1. Ga3 Mg1 Sb2 Se3 Te4 (P-3m1): ML-HSE predicted E_g 0.6 eV
2. Ti3Ga/AlGaN2(000-1) Schottky contact: ML-r²SCAN interface energy per unit area -1.5 J/m^2